| Formula | Symmetry | System | Method | Remark | Result |
|---|---|---|---|---|---|
| GaTeO4F | C2/c | - | ML-hybrid DFT (HSE06) | - | predicted band gap 3.46 eV |
| ordered LiBa0.5Sr0.5Sb(10-12) slab | P-3m1 | from the bulk band edges | ML-DFT (r2SCAN) | - | ionization potential 3.46 eV |
| Ca2Yb3Sn9P2Pd3 | Amm2 | - | ML-DFT (r2SCAN) | - | plasma frequency 3.06 eV |
| Hf2Te(100) [C2/m]/GeSe(100) [Pnma] stack | - | - | ML-r²SCAN+rVV10 with HSE06 band edges | this method failed a lab check | electron barrier 0.48 eV |
| BaSO4 | Pnma | Cl_O, under the most favorable growth conditions for the defect | ML-r²SCAN with HSE06 band edges | further charges may be stable | formation energy with Fermi level in mid gap 2.00 eV |
| SnGe23(210) slab | Pm-3n | - | ML-DFT (r2SCAN) | - | surface energy 0.95 J/m² |
| Ba3EuP12 | C2/c | - | ML-DFT (r2SCAN) | - | formation energy -0.81 eV per atom |
| NaZr6C3O6(21-31) slab | P-31m | - | ML-DFT (r2SCAN) | - | surface energy 1.07 J/m² |
| BaZrO3(100) [Pm-3m] with a W(100) [Im-3m] overlayer, lattice match 2 | - | - | ML-r²SCAN+rVV10 | this method failed a lab check | work of separation 2.50 J/m² |
| LaGd3Y2O12 | P-42_1c | - | ML-DFT (r2SCAN) | - | mean lattice thermal conductivity with one isotope of each element at 300 K by the Boltzmann equation in r2SCAN 4.0 W/(m K) |
| BaMg5As4 | P-3m1 | Ag on Mg's site | ML-DD-RSH-CAM | further charges may be stable | transition level above valence band (+1/0) 0.04 eV |
| a-Ga0.8Ti0.2O1.6 deposited on GaN | - | - | ML-r²SCAN with hybrid band edges | a learned potential made the glass; this method failed a lab check | electron barrier 0.94 eV |
| V3Zr on amorphous SiO2 | - | - | ML-DFT (r2SCAN) | a learned potential made the glass | unrelaxed work of separation 2.73 J/m² |
| InxGa1−xP (x = 0.75)/InxGa1−xP (x = 0.25) heterojunction on a (110) InAs substrate | - | - | ML-HSE06 with spin–orbit coupling | this method failed a lab check | electron barrier from the first layer into the second 0.03 eV |
| InxGa1−xAs (x = 0.5)/GaAs1−xSbx (x = 0.625) heterojunction on a (001) GaAs substrate | - | - | ML-HSE06 with spin–orbit coupling | this method failed a lab check | electron barrier from the first layer into the second 0.54 eV |
| a-SiO2/(V,In)Ox/a-HfO2 (V:In = 75:25 in the interlayer) | - | - | ML-DFT (r2SCAN) | a learned potential made the glass; this method failed a lab check; the HfO2 is largely crystalline | threshold shift -0.179 V |
| SnS | Pnma | interstitial Sn, in the growth that favours it most | ML-r²SCAN+rVV10 with HSE06 band edges | further charges may be stable | formation energy with Fermi level in mid gap 2.51 eV |
| K3Li3P2 | P3m1 | (11-20) surface | ML-r²SCAN+rVV10 | - | surface energy 0.45 J/m² |
| Ti2MnPtSb2(11-23) slab | R3m | - | ML-DFT (r2SCAN) | - | work function 4.08 eV |
| AlCrMoO6 | P4_2/mmc | - | ML-DFT (r2SCAN) | - | mean linear thermal expansion at 300 K 5.1 ppm/K |
| TiO2(100) [P4_2/mnm]/Na2Te(111) [Fm-3m] | - | - | ML-r²SCAN+rVV10 with HSE06 band edges | - | valence offset (film less substrate) -2.71 eV |
| TbSBr | P4/nmm | - | ML-DFT (r2SCAN) | without LO-TO splitting | highest zone-center phonon frequency 307 cm⁻¹ |
| CrNi | P4/nmm | - | ML-DFT (r2SCAN) | - | bulk modulus 154 GPa |
| Ti3CdN(111) slab | Pm-3m | - | ML-RPBE | - | adsorption energy of CH3 by RPBE -0.18 eV |
| MgCr2B6 | Immm | - | ML-DFT (r2SCAN) | - | bulk modulus 198 GPa |
| Y4Al8VSiPd6 | P4mm | - | ML-DFT (r2SCAN) | - | predicted band gap 0.00 eV |
| Si0.6875Ge0.1875Sn0.125/Si0.5625Ge0.4375 on Si0.25Ge0.75(001) | - | - | ML-HSE06 with spin–orbit coupling | this method failed a lab check | hole barrier from the first layer into the second 0.04 eV |
| BeSc2Se4 | Fd-3m | Se on Sc's site | ML-hybrid DFT (HSE06) | further charges may be stable | transition level above valence band (+1/0) 0.71 eV |
| amorphous Al14B10Co53Fe23 | - | - | ML-DFT (r2SCAN) | a learned potential made the glass | formation energy -0.04 eV/atom |
| Ba2ZnMoO6 | Pmc2_1 | - | ML-DFT (r2SCAN) | without LO-TO splitting | highest zone-center phonon frequency 808 cm⁻¹ |
| Y3AuC2 | P6_3/mmc | - | ML-DFT (r2SCAN) | - | shear modulus 44.6 GPa |
| SrLi7V2W5O21 | P-1 | - | ML-r²SCAN+U | - | hole mass 4.6 m_e |